Machine-learning estimates for known or invented materials (not simulated directly):

[ML-r²SCAN] hexagonal B3O3N [P63/m]: heat of formation = -2.12 eV atom⁻¹
[ML-r²SCAN] triclinic GdBi3Te3S3 [P-1]: heat of formation = -0.75 eV atom⁻¹
[ML-r2SCAN+rVV10] trigonal MgNb3Se8 [P-3m1]: heat of formation = -0.96 eV atom⁻¹
[ML-r2SCAN+rVV10] tetragonal Ti3ZnTc2Te2Pd3 [P4/mmm]: heat of formation = -0.55 eV atom⁻¹